Estimates for ideal, clean interfaces

Within surrogate r2SCAN+rVV10, a Fm-3m ThSe(100)/P4_2/nmc ZrO2(001) junction (remark: this method failed a lab check: work of separation) is found to have a work of separation of 1.1 J/m². Within surrogate r2SCAN+rVV10, a Pm-3m FeNi3(110)/P-3m1 Sc2C(0001) junction is found to have a work of separation of 3.5 J/m². a R-3m PtCoO2(0001)/Pm-3m LaCd(111) junction was studied in surrogate r2SCAN+rVV10, where its work of separation equals 4.6 J/m². Within surrogate r2SCAN+rVV10, a Cmcm ScGe(010)/F-43m CdTe(110) junction (remark: this method failed a lab check: work of separation) is found to have a work of separation of 0.8 J/m². Within surrogate r2SCAN+rVV10, Ni(001) on CaCO3(10−14) (calcite structure) (remark: this method failed a lab check: a work of adhesion's change between two substrates) is found to have a work of separation of 0.9 J/m². an Im-3m Fe(110)/P4_2/mnm IrO2(110) junction was studied in surrogate r2SCAN+rVV10, where its work of separation equals 3.4 J/m². a Be(0001) coating on LiF(001) was studied in surrogate r2SCAN+rVV10 (remark: this method failed a lab check: a work of adhesion's change between two substrates), where its work of separation equals 0.3 J/m². Fd-3m YPt2(110) on R-3m CaCN2(01-12) was studied in surrogate r2SCAN+rVV10 (remark: this method failed a lab check: work of separation), where its work of separation equals 1.1 J/m². Within surrogate r2SCAN+rVV10, Pm-3m Sc3InN(100) on I-4 BAsO4(100) (remark: this method failed a lab check: work of separation) is found to have a work of separation of 3.5 J/m². Within surrogate r2SCAN+rVV10, a P4_2/mnm RuIn3(101)/Fm-3m CaO(100) junction is found to have a work of separation of 0.7 J/m². Within surrogate r2SCAN+rVV10, an Ibam Ti6Ge5(010)/P6_3/mmc Ho(0001) junction is found to have a work of separation of 3 J/m². Within surrogate r2SCAN+rVV10, a R-3c AlF3(0001)/R-3c TeO3(0001) junction is found to have a work of separation of 1.9 J/m².